Learned estimates of DFT results for materials that may not exist

With ML-r2SCAN, we obtain for Al3Cd6Cu3Te12S2 [P-1] an ion-clamped dielectric constant (r²SCAN) of 8.8.
Calculations on NaI3O8 [P-4, #81] with ML-HSE06 yield an ε∞ of 3.57.
Calculations on K2Cu3S2F [R-3m, #166] with ML-HSE06 yield an ε∞ of 3.95.
Calculations on ScCrS3 [Pnma, #62] with ML-HSE06 yield an ε∞ of 8.6.
With ML-r2SCAN, we obtain for Sc3In2N5 [R3m, #160] an ε∞ of 8.3.
With ML-HSE06, we obtain for GdZrO4 [P21/c] an ε∞ of 4.29.
Calculations on KNa11Sc4F24 [P1, #1] with ML-r2SCAN yield an ε∞ of 1.96.
With ML-HSE06, on the structure from r2SCAN, we obtain for KNaHfSnO4 [P2_1, #4] an ε∞ of 3.66.
Calculations on Ca5Te4As6Se16 [Cm, #8] with ML-HSE06 yield an ε∞ of 9.0.
Calculations on KZnF3 [Pm-3m, #221] with ML-r2SCAN yield an ε∞ of 2.26.
With ML-HSE06, we obtain for Sn2(PO4)Cl [Ama2, #40] an ε∞ of 3.97.
Calculations on GeSeS [Cc, #9] with ML-r2SCAN yield an ion-clamped dielectric constant (r²SCAN) of 5.59.